{"compound": "I4/m Nb4N5(100)/Pm-3m CaCO3(100)", "method": "ML-r2SCAN+rVV10 with HSE06 band edges", "remark": "this method failed a lab check", "electron Schottky barrier [eV]": 2.50}
{"compound": "Pm-3n Nb3Ge(100)/Immm LiC(101)", "method": "ML-r2SCAN+rVV10 with HSE06 band edges", "remark": "this method failed a lab check", "electron Schottky barrier [eV]": 0.72}
{"compound": "Pm-3m NbRh3(110)/F-43m SiC(110), fit 2", "method": "ML-r2SCAN+rVV10 with HSE06 band edges", "remark": "this method failed a lab check", "electron Schottky barrier [eV]": 0.82}
{"compound": "P-3m1 NiTe2(0001)/F-43m AgI(100)", "method": "ML-r2SCAN+rVV10 with HSE06 band edges", "remark": "this method failed a lab check", "electron Schottky barrier [eV]": 1.56}
{"compound": "Fm-3m NbN(100)/I-42d ZnGeAs2(110)", "method": "ML-r2SCAN+rVV10 with HSE06 band edges", "remark": "this method failed a lab check", "electron Schottky barrier [eV]": 0.87}
{"compound": "Pm-3m ZrRu(100)/Pn-3m SiC2N4(100)", "method": "ML-r2SCAN+rVV10 with HSE06 band edges", "remark": "this method failed a lab check", "electron Schottky barrier [eV]": 2.57}
{"compound": "P63/mcm Zr5Ge3(10-10)/P4/nmm Bi2OS2(001)", "method": "ML-r2SCAN+rVV10 with HSE06 band edges", "remark": "this method failed a lab check", "electron Schottky barrier [eV]": -0.34}
{"compound": "P42/mnm V8N(110)/R-3m KYS2(10-14)", "method": "ML-r2SCAN+rVV10 with HSE06 band edges", "remark": "this method failed a lab check", "electron Schottky barrier [eV]": 0.39}